Estimates, from a fitted model

# ML-estimated ionization energy [electron volts]; ML-estimated band gap [eV]
Zn1.4Sn0.6N2 5.67 1.4
Al$_3$Nb$_2$N$_5$Se$_2$ 5.96 2.0
KSnCl3 (Pm-3m) 6.48 3.1
CH6NGeI3 (Pm-3m) 5.41 1.4
OH$_6$NSnBr$_3$ 6.28 3.1
Be$_{0.48}$Si$_{1.52}$N$_2$ 5.85 4.5
aluminum monosulfide 6.61 2.6
AgN2As 6.12 2.3